These calculated values have been blurred a little, so none is exact

approximate HSE06 predicts that Ga on Zr's site next to Ti on Zr's site in monoclinic ZrO2 [P21/c] has an energy gain upon Ga_Zr(-1) + Ti_Zr(0) → Ga_Zr–Ti_Zr(-1) of 0.52 eV.
approximate r2SCAN gives interstitial Ti diffusion in Ge [Fd-3m] (diamond-cubic, charge +1, unpaired electrons: 3) an energy barrier for diffusion (excluding formation) (in all three dimensions) of 1.26 eV.
approximate r2SCAN predicts that P migration by the interstitial mechanism in MgO [Fm-3m] (rock-salt, charge -1) has a hopping barrier for long-range diffusion (in all three dimensions) of 1.51 eV.
approximate HSE06 predicts that a nearest-neighbor pair of a V_Zn vacancy and the Zn vacancy in zinc-blende ZnTe (remark: the host may rearrange around v_Zn–v_Zn(0); v_Zn–v_Zn can rearrange into a lower defect) has a binding energy of the neutral pair of 0.46 eV.
approximate HSE06 gives B substituting for Ga beside As in place of one Ga atom in zinc-blende GaAs an association energy for As_Ga(+1) + B_Ga(0) → As_Ga–B_Ga(+1) of -0.19 eV.
approximate HSE06 predicts that the Ti-on-Hf substitution and the Sc_Hf substitutional defect on neighbouring sites in Hf0.5Zr0.5O2 in hafnia's polar orthorhombic form, with Hf and Zr in alternate (001) planes has a binding energy of the -1 complex of 0.16 eV.
approximate HSE06 predicts that the Ga_Sn-V_O complex in alpha-SnO [P4/nmm] has a binding energy (positive if they attract) (Ga_Sn(-1) + v_O(0) → Ga_Sn–v_O(-1)) of 0.02 eV.
approximate r2SCAN predicts that the interstitial Al atom with charge +1 in 4H-SiC has a rate-limiting migration barrier (within the (0 0 1) plane) of 1.09 eV.
approximate HSE06 predicts that interstitially diffusing Ni, q = 0 in BN (hexagonal) has a long-range migration barrier (within the (0 0 1) plane) of 0.66 eV.
approximate HSE06 gives silicon replacing a gallium atom next to tellurium substituting for phosphorus in zinc-blende GaP a E_B (neutral) of 0.78 eV.
approximate HSE06 gives Hf on Si's site next to Zr on Si's site in alpha-quartz SiO2 a binding energy (positive if they attract) (between neutral defects) of 0.04 eV.
approximate HSE06 gives S on O's site next to Sn on Hf's site in monoclinic HfO2 [P21/c] (remark: the host may rearrange around S_O–Sn_Hf(+6); S_O–Sn_Hf(+6) may not be converged; a level of S_O–Sn_Hf may be missing) an energy of the +6/+4 transition below the conduction band bottom of 5.28 eV.
approximate HSE06 predicts that As on N's site next to Be on Ga's site in wurtzite GaN [P63mc] (remark: As_N–Be_Ga(+4) can rearrange into a lower defect; As_N–Be_Ga(+4) has rearranged away from the named sites; As_N–Be_Ga(+4) may not be converged; As_N–Be_Ga can rearrange into a lower defect) has a complex binding energy for total charge +4 of 2.46 eV.
approximate HSE06 gives Ta occupying one Mo site directly beside a single C atom replacing S in 2H-MoS2 [P63/mmc] a ε(-1/-2) above the valence band maximum of 1.35 eV.
approximate HSE06 gives Co atom at an interstitial site with charge 0 in C [Fd-3m] (diamond-cubic, unpaired electrons: 1) an energy barrier for diffusion (excluding formation) (in all three dimensions) of 0.25 eV.
approximate r2SCAN predicts that Ag on interstitial sites carrying total charge +1 in bulk 2H-WS2 has a migration barrier (within the (0 0 1) plane) of 0.99 eV.
approximate HSE06 predicts that Y on Hf's site next to Y on Hf's site in HfSiO4 [I41/amd] has a E(-1/-2) − E_VBM of 1.09 eV.
approximate HSE06 gives S substituting for N with a single Ga atom replacing Al as its nearest neighbour in wurtzite AlN a ε(+1/0) measured down from the conduction band edge of 0.58 eV.
approximate HSE06 predicts that Mg on the In sublattice as a nearest neighbour of the Sn_In substitutional defect in bixbyite In2O3 has a defect-pair binding energy for Mg_In(-1) + Sn_In(+1) → Mg_In–Sn_In(0) of 0.57 eV.
approximate HSE06 gives substitutional Zn on the In site immediately neighbouring one N atom in place of a host P atom in zinc-blende InP [F-43m] an energy released by the reaction N_P(0) + Zn_In(-1) → N_P–Zn_In(-1) of 0.08 eV.
approximate HSE06 predicts that the first-neighbour pair formed by one N atom in place of a host O atom and a single Si atom replacing La in hexagonal La2O3 (remark: N_O–Si_La(+6) may not be converged; N_O–Si_La(+5) may not be converged) has a ε(+6/+5) above the valence band maximum of 0.95 eV.
approximate HSE06 gives C on N's site next to N on O's site in orthorhombic Si2N2O a ε(0/-1) referenced to the valence band edge of 2.08 eV.
approximate HSE06 gives substitutional Be on the Ga site adjacent to a vacancy on the Ga sublattice in zinc-blende GaSb (remark: at or just beyond a band edge in HSE06) a -3/-4 charge-state transition energy above the VBM of 0.45 eV.
approximate HSE06 gives C on O's site next to La on Al's site in α-Al2O3 (remark: C_O–La_Al(+4) may not be converged; the host may rearrange around C_O–La_Al(+4); C_O(+4) may not be converged) a charge-conserving binding energy for C_O(+4) + La_Al(0) → C_O–La_Al(+4) of 2.13 eV.
approximate HSE06 gives N substituting for O paired with the Al-on-Ga substitution at nearest-neighbour distance in β-Ga2O3 a binding energy of the +1 complex of -0.21 eV.
approximate HSE06 gives C on Si's site next to interstitial Cu in silicon a Fermi-level-dependent binding energy at mid-gap of 0.09 eV.
approximate HSE06 predicts that the first-neighbour pair formed by the Hf-on-Al substitution and Hf substituting for Al in rhombohedral LaAlO3 [R-3c] (remark: the host may rearrange around Hf_Al–Hf_Al(0); the host may rearrange around Hf_Al–Hf_Al(-1); at or just beyond a band edge in HSE06) has a thermodynamic 0/-1 level above the valence band of 5.73 eV.
approximate HSE06 gives Ga at a site normally held by Zn next to a single In vacancy in InGaZnO4 [P2/m] (an ordered alloy) (remark: Ga_Zn–v_In can rearrange into a lower defect) a pair binding energy for a Fermi level at mid-gap of 0.68 eV.
approximate HSE06 gives a vacancy of O next to interstitial H in cubic Sc2O3 a binding energy (positive if they attract) (Fermi level at the conduction band's bottom) of 0.12 eV.